Machine-learning estimates (not simulated directly):

Q: What does ML-r2SCAN give for orthorhombic Sc-Ni-Al compound ScNiAl$_{3}$ in Pnma, orthorhombic?
A: The electron-phonon resistivity at 300 K is 26 μΩ cm.

Q: What does ML-r²SCAN+rVV10 with HSE06 band edges give for Ni$_{i}$ in orthorhombic germanium monoselenide (GeSe) in Pnma, orthorhombic (defect formation energy minimized over growth conditions) (remark: further charges may be stable)?
A: The formation energy with the Fermi level at midgap is 1.4 eV.

Q: What does ML-r²SCAN+U give for a (0001) slab of rhombohedral potassium strontium plutonium oxide (K$_{4}$SrPu$_{3}$O$_{12}$) in R$\bar{3}$, rhombohedral?
A: The IP is 3.8 eV.

Q: What does ML-r²SCAN with HSE06 band edges give for V$_{O}$ in monoclinic MgCu$_{2}$SiO$_{3}$S in Cm, monoclinic (defect formation energy minimized over growth conditions) (remark: further charges may be stable)?
A: The formation energy with the Fermi level at midgap is 2.7 eV.

Q: What does ML-r²SCAN with hybrid band edges give for amorphous Al0.7As0.3O1.8 on GaN (remark: a learned potential made the glass; this method failed a lab check)?
A: The conduction band offset (insulator relative to the semiconductor) is 2.2 eV.

Q: What does ML-HSE06+SOC give for the junction between Ga$_{0.75}$In$_{0.25}$As and In$_{0.1875}$Al$_{0.75}$Ga$_{0.0625}$As$_{0.875}$Sb$_{0.125}$ grown on InP(001) (remark: this method failed a lab check)?
A: The valence-band edge of the first layer above that of the second layer is 0.3 eV.

Task: estimate the ML-r2SCAN result for cubic Ti-Ag-Ga compound TiAg$_{4}$Ga in F$\bar{4}$3m, cubic.
Answer: B$_{0}$ 107 GPa

Task: estimate the ML-r2SCAN result for Fe and Y on each other's sites in YFeC2 in Amm2 (charge: 0).
Answer: swap energy ΔE$_{swap}$ for two nearby atoms 6.1 eV

Q: What does ML-r²SCAN+rVV10 with HSE06 band edges give for P6322 BaAl2O4(0001) on Fm-3m CaSe(100)?
A: The valence-band edge of the film above that of the substrate is -2.7 eV.

Task: estimate the ML-r²SCAN+rVV10 result for rhombohedral silver zinc scandium telluride (AgZnScTe$_{3}$) in R3m, rhombohedral.
Answer: effective mass of a hole (m*$_{h}$) 0.4 m₀

Task: estimate the ML-r²SCAN+U result for a neutral O vacancy in MgAl2O4 in P4122 (O-rich).
Answer: defect formation enthalpy ΔH$_{f}$ 7.3 eV

Task: estimate the ML-r2SCAN result for the (312) surface of HfIr7 in P4/mmm.
Answer: specific surface energy 2.9 J m-2